All values below are estimates from a machine-learned model of what the named method would give, not calculations or measurements. Some random noise has been added.

The pair binding strength (energy by which the neutral pair lies below its separate neutral constituents) that surrogate HSE06 assigns to the nearest-neighbour pair of the Li_i defect and a single O atom replacing C in 4H-SiC is about 1.0 eV.
With the surrogate r2SCAN functional, the separation energy per unit area (after relaxation, impurity kept on the side that minimizes the energy) for the Na(110)/TiO2-ended cubic perovskite-type SrTiO3(001) interface with 1.4e15 B atoms per square centimetre (remark: not checked against measurements) works out to 1.0 J/m².
Modelling a single Au interstitial at an interface site in the Nb/Ge(001) stack (remark: an idealized interface) with surrogate r2SCAN, one finds that the segregation energy per dopant atom is -2.3 eV.
[surrogate r2SCAN] The bulk-to-interface segregation energy for the NiSi (MnP type)/Ge(001) heterointerface hosting the Pd_i defect (remark: an idealized interface) is -2.0 eV.
In the case of one Pt atom in an interstitial position attached to a vacant site bordered by two P in substitutional positions in Ge, the interstitial trapping energy (energy before capture minus energy after, neutral charge states throughout) from surrogate HSE06 is 4.0 eV.
Here the defect binding energy (pair and separate parts all uncharged, positive means bound) for the Be-on-Si substitution next to the Pt_i defect in 3C-SiC is given by surrogate HSE06 as 5.49 eV.
The surrogate HSE06 value of the cluster binding energy (isolated neutral vacancy and dopants minus the neutral cluster) for a single Ga3AlV defect in Si (Fd-3m) is about 4.9 eV.
The surrogate HSE06 prediction for the pair binding strength (energy by which the neutral pair lies below its separate neutral constituents) of a single Li interstitial as a nearest neighbour of an interstitial S atom in Hf0.5Zr0.5O2 in hafnia's polar orthorhombic form, with Hf and Zr in alternate (001) planes is 2.8 eV.
If surrogate HSE06 is used for Ga substituting for Si directly beside a single Pd interstitial in SiGe, the resulting neutral binding energy (referenced to the two isolated neutral defects, positive if pairing is favoured) is about 1.1 eV.
